# Surrogate-model predictions (not first-principles results)

2L-ZnB2S4
functional: ML-r2SCAN+rVV10
remark: this method failed a lab check
work of separation: 0.371 J/m²

PtSn(10-10)/Cu3TaSe4(100) stack
functional: ML-r2SCAN+rVV10 with HSE06 band edges
remark: this method failed a lab check
electron barrier: 0.98 eV

Cu5Nb2 (Cmmm), (010) surface plane
functional: ML-r²SCAN
work function: 4.64 eV

TaB2(0001) deposited on NbP(001), fit 2
functional: ML-r2SCAN+rVV10
remark: this method failed a lab check
work of separation: 5.45 J/m²

MnNi3Ga4 (Cmmm), (041) surface
functional: ML-r²SCAN
work function: 4.50 eV

B2Fe5VZr2 (P-1)
functional: ML-r2SCAN, quasi-harmonic to first order
mean linear thermal expansion at 300 K by r2SCAN: 8.2 10⁻⁶/K

B23O27N5 (P1)
functional: ML-r²SCAN
formation energy: -2.32 eV/atom

Ba2LuO6Os (I4/m), (101) surface plane
functional: ML-r²SCAN
surface energy: 1.51 J/m2